# Machine-learning estimates

At the ML-r2SCAN+rVV10 with HSE06 band edges level, HgF2 (110) [Fm-3m] grown on BaMg2P2 (0001) [P-3m1] shows a VBM of the film relative to the substrate of -2.23 eV.
At the ML-r2SCAN+rVV10 with HSE06 band edges level, MgAl2O4 (111) [Fd-3m] grown on NdAlO3 (01-12) [R-3c] (remark: 4f levels left out) shows a VBM of the film relative to the substrate of -1.10 eV.
At the ML-r2SCAN+rVV10 with HSE06 band edges level, CaMg2As2 (0001) [P-3m1] grown on ZnSe (110) [F-43m] shows a VBM of the film relative to the substrate of 0.79 eV.
At the ML-r2SCAN+rVV10 with HSE06 band edges level, KAlF4 (001) [P4/mbm] grown on Se (10-10) [P3_121] shows a VBM of the film relative to the substrate of -3.17 eV.
At the ML-r2SCAN+rVV10 with HSE06 band edges level, BaS (100) [Fm-3m] grown on La2Zr2O7 (110) [Fd-3m] shows a VBM of the film relative to the substrate of 1.67 eV.
According to ML-r2SCAN+rVV10 with HSE06 band edges, P63mc BeO(10-10) on Fd-3m Ge(110), fit 2 has a VBM of the film relative to the substrate of -4.36 eV.
At the ML-r2SCAN+rVV10 with HSE06 band edges level, InSiTe3 (0001) [P-31m] grown on MoSe2 (0001) [P6_3/mmc] shows a VBM of the film relative to the substrate of -0.13 eV.
According to ML-r2SCAN+rVV10 with HSE06 band edges, BeO (0001)A [P6_3mc] grown on Bi2Te2S (0001) [R-3m] has a VBM of the film relative to the substrate of -2.82 eV.
At the ML-r2SCAN+rVV10 with HSE06 band edges level, BaSiO3 (001) [P2_12_12_1] grown on La2SiO5 (100) [P2_1/c] shows a VBM of the film relative to the substrate of -0.42 eV.
According to ML-r2SCAN+rVV10 with HSE06 band edges, Li2O (111) [Fm-3m] grown on PtS (112) [P4_2/mmc] has a VBM of the film relative to the substrate of -1.42 eV.
At the ML-r2SCAN+rVV10 with HSE06 band edges level, Li2O (111) [Fm-3m] grown on ZnSnF6 (11-20) [R-3] shows a VBM of the film relative to the substrate of 5.12 eV.
At the ML-r2SCAN+rVV10 with HSE06 band edges level, Pnma YCuS2(101) on R-3m Sr3V2O8(01-12) shows a VBM of the film relative to the substrate of 2.93 eV.